# Surrogate-model predictions (not calculations)

With ML-r²SCAN with hybrid band edges, we obtain for the a-Tm2O3/Ge interface (remark: a learned potential made the glass; this method failed a lab check; 4f levels left out) an electron barrier of 2.61 eV.
Calculations on amorphous Zr0.6Ca0.4O1.6 on GaN with ML-r²SCAN with hybrid band edges (remark: a learned potential made the glass; this method failed a lab check) yield an electron barrier of 1.67 eV.
Calculations on the a-Si0.7Hf0.3O2/monolayer MoSe2 interface with ML-r²SCAN with hybrid band edges (remark: a learned potential made the glass; this method failed a lab check) yield an electron barrier of 2.33 eV.
Calculations on the a-Sc0.7Hf0.3O1.41N0.16/4H-SiC interface with ML-r²SCAN with hybrid band edges (remark: a learned potential made the glass; this method failed a lab check) yield an electron barrier of 0.47 eV.
With ML-r²SCAN with hybrid band edges, we obtain for the a-MgO/Ge7Sn interface (remark: a learned potential made the glass; this method failed a lab check) an electron barrier of 2.73 eV.
With ML-r²SCAN with hybrid band edges, we obtain for the a-Al0.5Ta0.5O1.45N0.36/InAlAs2 interface (remark: a learned potential made the glass; this method failed a lab check) an electron barrier of 0.98 eV.
Calculations on amorphous Ba0.8Si0.2O1.2 on 4H-SiC with ML-r²SCAN with hybrid band edges (remark: a learned potential made the glass; this method failed a lab check) yield an electron barrier of 0.34 eV.
Calculations on the a-Ca0.8Hf0.2O1.2/InGaAs2 interface with ML-r²SCAN with hybrid band edges (remark: a learned potential made the glass; this method failed a lab check) yield an electron barrier of 2.45 eV.
With ML-r²SCAN with hybrid band edges, we obtain for the a-Zr0.7Sm0.3O1.85/Ge interface (remark: a learned potential made the glass; this method failed a lab check; 4f levels left out) an electron barrier of 2.34 eV.
With ML-r²SCAN with hybrid band edges, we obtain for the a-Ti0.7Lu0.3O1.85/GaN interface (remark: a learned potential made the glass; this method failed a lab check) an electron barrier of 0.79 eV.
Calculations on amorphous B0.6Ti0.4O1.46N0.16 on monolayer MoSe2 with ML-r²SCAN with hybrid band edges (remark: a learned potential made the glass; this method failed a lab check) yield an electron barrier of 0.61 eV.
Calculations on the a-Be0.9Ti0.1O1.1/GaN interface with ML-r²SCAN with hybrid band edges (remark: a learned potential made the glass; this method failed a lab check) yield an electron barrier of 2.03 eV.
With ML-r²SCAN with hybrid band edges, we obtain for amorphous Hf0.8Zr0.2O1.71P0.19 on GaN (remark: a learned potential made the glass; this method failed a lab check) an electron barrier of 1.77 eV.
Calculations on amorphous Hf0.6Tb0.4O1.8 on Si with ML-r²SCAN with hybrid band edges (remark: a learned potential made the glass; this method failed a lab check; 4f levels left out) yield an electron barrier of 1.63 eV.
Calculations on the a-La0.7B0.3O1.5/GaN interface with ML-r²SCAN with hybrid band edges (remark: a learned potential made the glass; this method failed a lab check) yield an electron barrier of 2.17 eV.
With ML-r²SCAN with hybrid band edges, we obtain for the a-Si0.9Dy0.1O1.95/monolayer MoS2 interface (remark: a learned potential made the glass; this method failed a lab check; 4f levels left out) an electron barrier of 2.95 eV.
With ML-r²SCAN with hybrid band edges, we obtain for amorphous B0.6Zn0.4O0.79N0.34 on InGaAs2 (remark: a learned potential made the glass; this method failed a lab check) an electron barrier of 2.91 eV.
Calculations on the a-Ta0.7Sc0.3O2.2/monolayer MoTe2 interface with ML-r²SCAN with hybrid band edges (remark: a learned potential made the glass; this method failed a lab check) yield an electron barrier of 0.89 eV.
With ML-r²SCAN with hybrid band edges, we obtain for the a-Ta0.7Ge0.3O2.35/GaN interface (remark: a learned potential made the glass; this method failed a lab check) an electron barrier of 1.46 eV.
Calculations on amorphous Y0.6Al0.4O1.5 on Ga2AsSb with ML-r²SCAN with hybrid band edges (remark: a learned potential made the glass; this method failed a lab check) yield an electron barrier of 2.53 eV.
Calculations on the a-Mg2Sm2O5/InGaAs2 interface with ML-r²SCAN with hybrid band edges (remark: a learned potential made the glass; this method failed a lab check; 4f levels left out) yield an electron barrier of 2.47 eV.
Calculations on amorphous Y0.6Al0.4O1.5 on Ge with ML-r²SCAN with hybrid band edges (remark: a learned potential made the glass; this method failed a lab check) yield an electron barrier of 2.76 eV.
With ML-r²SCAN with hybrid band edges, we obtain for the a-P2O5/InGaAs2 interface (remark: a learned potential made the glass; this method failed a lab check) an electron barrier of 4.79 eV.
With ML-r²SCAN with hybrid band edges, we obtain for the a-Be0.8Ti0.2O1.2/InGaAs2 interface (remark: a learned potential made the glass; this method failed a lab check) an electron barrier of 2.44 eV.
Calculations on the a-Ga0.7Si0.3O1.65/4H-SiC interface with ML-r²SCAN with hybrid band edges (remark: a learned potential made the glass; this method failed a lab check) yield an electron barrier of -0.16 eV.
With ML-r²SCAN with hybrid band edges, we obtain for the a-Ti0.5Sm0.5O1.27N0.32/4H-SiC interface (remark: a learned potential made the glass; this method failed a lab check; 4f levels left out) an electron barrier of -0.41 eV.
With ML-r²SCAN with hybrid band edges, we obtain for the a-Zr0.9Hf0.1O2/Ge interface (remark: a learned potential made the glass; this method failed a lab check) an electron barrier of 2.14 eV.
With ML-r²SCAN with hybrid band edges, we obtain for the a-Ba0.8Hf0.2O1.2/Ge7Sn interface (remark: a learned potential made the glass; this method failed a lab check) an electron barrier of 2.39 eV.
With ML-r²SCAN with hybrid band edges, we obtain for the a-In0.8Dy0.2O1.5/monolayer MoS2 interface (remark: a learned potential made the glass; this method failed a lab check; 4f levels left out) an electron barrier of -0.08 eV.
With ML-r²SCAN with hybrid band edges, we obtain for the a-Ge0.9Si0.1O2/GaN interface (remark: a learned potential made the glass; this method failed a lab check) an electron barrier of 1.14 eV.
Calculations on amorphous Be0.9Si0.1O1.1 on InGaAs2 with ML-r²SCAN with hybrid band edges (remark: a learned potential made the glass; this method failed a lab check) yield an electron barrier of 4.16 eV.
With ML-r²SCAN with hybrid band edges, we obtain for the a-Si0.8Er0.2O1.9/GaN interface (remark: a learned potential made the glass; this method failed a lab check; 4f levels left out) an electron barrier of 3.55 eV.